Estimated by a model fitted to DFT

monoclinic HfO2, (Re_Hf–Ti_Hf) defect complex by ML-estimated HSE06 hybrid DFT -> pair binding energy (neutral pair from neutral constituents, > 0 is attractive) 0.26 eV
4H-SiC, (Cl_Si–S_C) defect complex by ML-HSE06 hybrid DFT (remark: shallow levels aren't counted) -> trap level Et − Ev (+/0) 2.04 eV
Si, (Cl_i–K_i) defect complex by ML-estimated HSE06 hybrid DFT -> pair binding energy ((Cl_i-K_i)⁺ formed from Cl_i⁰ + K_i⁺, > 0 is attractive) 0.34 eV
GaN (gallium nitride), (Ti_Ga–F_i) defect complex by ML-predicted HSE06 hybrid DFT -> pair binding energy ((Ti_Ga-F_i)⁺ formed from Ti_Ga⁺ + F_i⁰, > 0 is attractive) 0.54 eV
α-Al2O3 (R-3c), (Ga_Al–Nb_Al) defect complex by ML-estimated HSE06 hybrid DFT -> pair binding energy (Fermi energy at the conduction band edge, > 0 is attractive) -0.2 eV